Estimates for ideal, clean interfaces

formula; theory; remark; work of separation [J/m²]
orthorhombic NbB (010)/orthorhombic K2PtS2 (011) interface; ML-estimated r2SCAN+rVV10; this method failed a lab check: work of separation; 1.3
hexagonal Mg (10-10)/orthorhombic Co2Si (001) interface; ML-estimated r2SCAN+rVV10; -; 2.5